A fitted model's guesses for real and hypothetical materials (not first-principles results).

Calculations on SiNiF6 (R-3) (at 300 K) with ML-r2SCAN+U yield a heat-capacity-weighted anharmonic linewidth-to-frequency ratio in percent of 1.7.

Calculations on In₂TeS₂ (#109) (evaluated at temperature T = 300 K) with ML-r2SCAN+rVV10 yield a heat-capacity-weighted anharmonic linewidth-to-frequency ratio in percent of 1.9.

With ML-DFT (r2SCAN), we obtain for Nd₂Al₂Mo₃O₁₅ (#24) (evaluated at temperature T = 300 K) a heat-capacity-weighted anharmonic linewidth-to-frequency ratio in percent of 3.3.

With ML-DFT (r2SCAN), we obtain for SrCuSi2P3 (P21/m) (at 300 K) a heat-capacity-weighted anharmonic linewidth-to-frequency ratio in percent of 2.6.